Q: What does ML-r2SCAN+U+rVV10 give for MnGe2F6 (C2/c)?
A: The energy offset of the next same-spin conduction band is 0.30 eV.